Machine-learning estimates, not calculations

formula, system, theory, result
4H-silicon carbide, Sc-on-Si substitution complexed with an O-on-C substitution (Sc_Si–O_C), surrogate HSE06 hybrid DFT, association energy for (O_C-Sc_Si)′ formed from O_C^× + Sc_Si′ (> 0 is attractive) 1.57 eV
β-silicon nitride, Re-on-Si substitution complexed with a Na-on-Si substitution (Re_Si–Na_Si), ML-estimated HSE06 hybrid DFT, association energy for (Na_Si-Re_Si)′ formed from Na_Si′′ + Re_Si^• (> 0 is attractive) 2.21 eV